Rough figures, taken from calculations and perturbed at random

At the approximate HSE06 level, Ga on the Hf sublattice in the first coordination shell of Al at a site normally held by Hf in Hf0.5Zr0.5O2 in hafnia's polar orthorhombic form, with Hf and Zr in alternate (001) planes (remark: some electrons of Al_Hf–Ga_Hf(-4) may be the host's own; Al_Hf–Ga_Hf(-4) may not be converged) shows a transition level above valence band (-2/-4) of 5.41 eV.